None of the values below was calculated or measured; each is a machine-learned estimate of what the named method would yield. Some random noise has been added.

The minimum segregation energy (interface minus semiconductor interior, at the most favourable site) for the Bi_Si substitutional defect at the boundary between Si(001) and a film of Pt2Ge (remark: an idealized interface), according to surrogate r2SCAN, is about -1.6 eV.
For a system consisting of an interface between amorphous Al0.6Si0.4O1.7 and Si(001) containing one Nb atom in an interstitial position (remark: an idealized interface; a learned potential made the glass), the surrogate r2SCAN best-site segregation energy (interface minus semiconductor interior) is about 0.1 eV.
Our surrogate r2SCAN estimate of the relaxed interfacial work of separation for the interface between Os(0001) and WO3(001) (monoclinic tungsten trioxide structure) containing a sheet density of 2.8e14 C atoms per cm² (remark: not checked against measurements) is about 0.6 J/m².
When an extra S atom between lattice sites adjacent to an extra Cl atom between lattice sites in GaSb is treated with surrogate HSE06, the pair dissociation energy (energy needed to split the neutral pair into isolated neutral defects) is about 1.53 eV.
With the surrogate r2SCAN functional, the segregation energy (dopant energy at the best interface site minus that inside the semiconductor) for the B_Si substitutional defect sitting between the V film and the Si(110) surface (remark: an idealized interface) works out to -1.6 eV.
With exchange and correlation described by surrogate HSE06, the sequential binding energy (energy with which the preformed neutral cluster holds one further neutral interstitial) for the defect in germanium made by adding the Zr_i defect to a dopant-vacancy complex of composition C2V is 5.07 eV.
The surrogate r2SCAN data give the relaxed work of separation (impurity left on the energetically preferred surface) for the interface between Sr(111) and ζ-Fe2N-type V2C(111) containing Si at 13.5 atoms per nm² (remark: not checked against measurements) as 1.8 J/m2.
For a vacant Mg site and one Mn atom in place of a host Mg atom side by side in rock-salt MgO (remark: all defects neutral), surrogate HSE06 gives the defect-defect binding energy as about 4.00 eV.
Result for an extra Ag atom between lattice sites at the boundary between Si(111) and a film of Pb (remark: an idealized interface), surrogate r2SCAN level, interfacial segregation energy: about -2.5 eV.
The solute segregation energy (energy with the dopant at its preferred interface site less that with it in the semiconductor) for the Ga-on-Ge substitution at the boundary between Ge(001) and a film of Lu5Si3 (relaxed from COD 7222809) (remark: an idealized interface), according to surrogate r2SCAN, is -0.7 eV.
We consider Nb(110) on Mo2C(111) (ζ-Fe2N structure) with Cl at a dose of 6.1e14 cm^-2 between them (remark: not checked against measurements), for which the surrogate r2SCAN relaxed separation energy per unit area is 0.5 J/m².
The surrogate r2SCAN+rVV10 result for the relaxed film-substrate work of separation of the Mo(110)/ZrC(110) (rock salt structure) junction incorporating a sheet density of 3.2e14 Cl atoms per cm² (remark: this method has passed no lab check, and failed one on pairs that react) is 2.6 J/m².
With the surrogate HSE06 functional, the complex binding energy (sum of the two neutral formation energies minus that of the neutral pair) for a defect pair in rock-salt MgO with C on the O sublattice next to P substituting for O works out to about 1.31 eV.
Modelling interstitial Mo at the interface of TiPt3 on Si(001) (remark: an idealized interface) with surrogate r2SCAN, one finds that the minimum segregation energy (interface minus semiconductor interior, at the most favourable site) is -1.4 eV.
The surrogate HSE06 value of the interstitial-to-cluster binding energy for the Ni_i defect added to the dopant-decorated vacancy BV in Ge (remark: all defects neutral) is 3.3 eV.
For the Cr interstitial taken up by the Ga monovacancy in zinc-blende GaAs, the pair binding energy (energy of the isolated neutral defects minus that of the neutral pair) at the surrogate HSE06 level of theory is about 3.8 eV.
Using surrogate r2SCAN+rVV10, we find that the separation energy per unit area (after relaxation, impurity kept on the side that minimizes the energy) for rock salt-type TaN(110) coated with NiAl(110), with Mg at a dose of 6.1e14 cm^-2 at the boundary (remark: this method has passed no lab check, and failed one on pairs that react) is 2.2 J/m2.
With the surrogate HSE06 functional, the defect-pair binding energy (all species neutral, positive for attraction) for a single Ag interstitial paired with the O monovacancy at nearest-neighbour distance in rhombohedral LaAlO3 works out to about 4.1 eV.
